Machine-learning estimates, not calculations

Formula & Theory & Remark & Work per unit area to separate the interface into two free surfaces [J/m^2] \\
\hline
TiRe(110)/NbRh₃(100) junction & ML-r²SCAN+rVV10 & - & 5.3 \\
Pt(100)/Mg₂Ge(110) junction & ML-r²SCAN+rVV10 & this method failed a lab check: work of separation & 3.9 \\
Ti₃AlC₂(0001)/AuZn(100) junction & ML-r²SCAN+rVV10 & - & 3.7 \\
ZrB₁₂(110)/YAg(110) junction & ML-r²SCAN+rVV10 & - & 3.6 \\
Sc₂C(011̄1)/RbHoS₂(101̄1) junction & ML-r²SCAN+rVV10 & this method failed a lab check: work of separation & 1.2 \\
Yb(111)/NiTiO₃(0001) junction & ML-r²SCAN+rVV10 & this method failed a lab check: work of separation & 2.6 \\
Pt₂Si₃(101̄0)/SmSF(001) junction & ML-r²SCAN+rVV10 & this method failed a lab check: work of separation & 1 \\
Pm-3m Ba3SnO(100) on Cmcm Gd3NbO7(010) & ML-r²SCAN+rVV10 & this method failed a lab check: work of separation & 1.6 \\
Pm-3m HoTl(110) on Pm-3m YbHg(111) & ML-r²SCAN+rVV10 & - & 1.8 \\
BiInO₃(100)/perovskite CaSnO₃(010) junction & ML-r²SCAN+rVV10 & - & 1.5 \\
ScNiSb(110)/cubic SrZrO₃(100) junction & ML-r²SCAN+rVV10 & - & 1.8 \\
Bi₄Si₃O₁₂(110)/ZrS₃(001) junction & ML-r²SCAN+rVV10 & - & 0.2 \\